A fitted model's guesses for known or invented materials:

| Compound | Symmetry | Case | Theory | Remark | Result |
|---|---|---|---|---|---|
| Ti2Ca6Mg2O5 | P2_1 | - | ML-r2SCAN meta-GGA | - | formation energy per atom -2.10 eV atom⁻¹ |
| Bi2TeSeS | R3m | - | ML-r2SCAN+rVV10 | - | formation energy per atom -0.39 eV atom⁻¹ |
| CsRbAgNbS4 | C2/c | - | ML-HSE06 hybrid DFT | - | predicted band gap 3.13 eV |
| Sr6Sb2AsN | P2_1/c | Y_Sr center | ML-DD-RSH-CAM | further charges may be stable | charge-state transition level (−/0) referenced to the VBM 1.83 eV |
| vanadium nitride (110)/silver (001) interface | - | - | ML-r2SCAN+rVV10 | this method failed a lab check | interfacial work of separation 1.95 J/m2 |
| Cd0.4375Mg0.5625Se0.625Te0.375–GaSb0.6875As0.3125 heterointerface, pseudomorphic on GaSb(001) | - | - | ML-HSE06 with spin–orbit coupling | this method failed a lab check | VBO (Cd0.4375Mg0.5625Se0.625Te0.375 relative to GaAs0.3125Sb0.6875) -1.33 eV |
| amorphous Hf63B17Fe20 | - | - | ML-r2SCAN meta-GGA | a learned potential made the glass; the modulus is about 15% above a fully relaxed glass's | elastic modulus (E) 110 GPa |
| GaP0.125As0.875–In0.6875Al0.3125As0.75P0.25 heterointerface, pseudomorphic on GaSb(001) | - | - | ML-HSE06 with spin–orbit coupling | this method failed a lab check | CBO (In0.6875Al0.3125As0.75P0.25 relative to GaAs0.875P0.125) 0.27 eV |